Neural-network predictions for materials that may not exist:

Calculations on the DyAgW2O8(010) surface (C2/m) (from the bulk band edges) with ML-DFT-r2SCAN (remark: 4f levels left out) yield an ionisation energy of 6.01 eV.
With ML-DFT-HSE06, we obtain for the (110) surface of FrCs3H4 (Ima2) (from the bulk band edges) an ionisation energy of 3.35 eV.